Throughout this document, values are a machine-learned model's estimates of what the named functional would produce, not calculations or measurements. Some random noise has been added.

The entry for the lithium-selenium pair (Li_i–Se_Te) in ZnTe (zinc telluride) records the ML-estimated HSE06 binding energy of the complex (neutral defects, positive = bound) as 0.3 eV.
The ML-estimated HSE06 data give the binding energy (positive if they attract) (between neutral defects) for Zr_i-Zn_i in diamond (carbon) as 5.1 eV.
The entry for arsenic substituting for nitrogen adjacent to tellurium substituting for oxygen in sinoite (Si2N2O) records the ML-estimated HSE06 binding energy Eb for neutral pair from neutral constituents (positive if bound) as 0.57 eV.
System: the silver-molybdenum pair (Ag_{W}–Mo_{W}) in 2H-tungsten diselenide; functional: ML-estimated HSE06; association energy (neutral defects, energy released on pairing): 0.51 eV.
Our ML-estimated HSE06 estimate of the pair binding energy (neutral pair from neutral constituents, isolated defects minus complex) for the P-Se pair (P$_{N}$–Se$_{N}$) in beta-Si$_3$N$_4$ is 1.3 eV.
Density functional theory with ML-estimated HSE06 puts the E_bind (positive = bound) for neutral pair from neutral constituents for the O-O pair (O_i–O_C) in 3C-carborundum at 4.03 eV.
For substitutional C on the B site next to a H interstitial defect in boron nitride (BN) (F-43m), the pairing energy (energy released on pairing) for neutral defects expected from ML-estimated HSE06 is about 1.7 eV.
For the Cl_Sb–Na_i pair in GaSb (gallium antimonide), the ML-estimated HSE06 binding energy of the complex for neutral defects (energy cost of separating the pair) is about 0.8 eV.
The ML-estimated HSE06 prediction for the binding energy (positive if they attract) (between neutral defects) of rhenium substituting for zirconium paired with vanadium substituting for silicon in zircon (ZrSiO4) is 4.6 eV.
Property: binding energy (positive if they attract) (between neutral defects); system: $\mathrm{Li_{i}}$-$\mathrm{Zn_{i}}$ in gallium(III) phosphide; ML-estimated HSE06 value: about 0.7 eV.
Within the ML-estimated HSE06 approximation, the binding energy E_b for neutral defects (isolated defects minus complex) for a Cl–H defect pair (Cl_i–H_i) in A-La2O3 takes the value 3.5 eV.
The ML-estimated HSE06 binding energy for neutral defects (positive means attraction) for Li on Zr's site next to interstitial Zn in HfZrO4 (Pc, an ordered alloy) is 6.94 eV.
The pairing energy (energy released on pairing) for neutral pair from neutral constituents for the Ge-Fe pair (GeSi–FeHf) in hafnon (HfSiO4), according to ML-estimated HSE06, is 0.6 eV.
If you need the binding energy (positive if they attract) (between neutral defects) for the Nᵢ-Mnᵢ associate in 2H-MoS₂ (P6₃/mmc), ML-estimated HSE06 gives about 3.2 eV.
Note that the ML-estimated HSE06 binding energy (positive if they attract) (between neutral defects) for tin incorporated on the molybdenum sublattice adjacent to arsenic incorporated on the sulfur sublattice in 2H-moly disulfide (P63/mmc) is about 0.1 eV.
Note that the ML-estimated HSE06 binding energy (positive if they attract) (between neutral defects) for a Fe interstitial defect next to a vanadium interstitial defect in disilicon dinitride oxide (Cmc2<sub>1</sub>) is 2.54 eV.
